Calculated results with some random noise added

[approximate HSE06] polar orthorhombic HfO2, C on O's site next to a vacancy of O: binding energy associated with C_O(-2) + v_O(-2) → C_O–v_O(-4) = -0.16 eV